ML-r2SCAN gives Be1 Mg1 O4 Si1 [Pc, #7] an incompressibility of 124 GPa.